Estimates for ideal, clean interfaces

crystal; functional; remark; result
Cmcm NbB(010) on Pnma LaScO3(100); ML-r²SCAN+rVV10; this method failed a lab check: work of separation; ideal work of separation (W_sep) 2.44 J m⁻²
film of cubic Si(110) on rhombohedral MgTiO3(01-12); ML-r²SCAN+rVV10; -; ideal work of separation (W_sep) 1.58 J m⁻²
film of tetragonal CrO2(110) on orthorhombic Ca2Si(011); ML-r²SCAN+rVV10; this method failed a lab check: work of separation; ideal work of separation (W_sep) 2.8 J m⁻²
film of B1 KF(100) on monoclinic HfS3(001); ML-r²SCAN+rVV10; -; ideal work of separation (W_sep) 0.24 J m⁻²
Ta(110) on CeO2(111); ML-r²SCAN+rVV10; this method failed a lab check: a work of adhesion's change between two substrates; separation work 3.17 J m⁻²
film of orthorhombic Mo2C(010) on orthorhombic Ca2Si(001); ML-r²SCAN+rVV10; this method failed a lab check: work of separation; ideal work of separation (W_sep) 2.46 J m⁻²
film of tetragonal SrGa4(112) on cubic PbS(100); ML-r²SCAN+rVV10; this method failed a lab check: work of separation; ideal work of separation (W_sep) 0.78 J m⁻²
film of rhombohedral Zr3O(0001) on monoclinic MoO2(010); ML-r²SCAN+rVV10; -; ideal work of separation (W_sep) 4.33 J m⁻²
Fm-3m Ni(100) on P-3m1 CaCd2P2(0001); ML-r²SCAN+rVV10; this method failed a lab check: work of separation; ideal work of separation (W_sep) 2.26 J m⁻²
film of tetragonal Cu2CdSiTe4(001) on tetragonal InGaAs2(001) [zincblende (100)]; ML-r²SCAN+rVV10; -; ideal work of separation (W_sep) 0.84 J m⁻²
film of α-W(110) on cubic TbHg(111); ML-r²SCAN+rVV10; -; ideal work of separation (W_sep) 3.35 J m⁻²
film of cubic CsCl(110) on orthorhombic Sb2Se3(100); ML-r²SCAN+rVV10; -; ideal work of separation (W_sep) 0.23 J m⁻²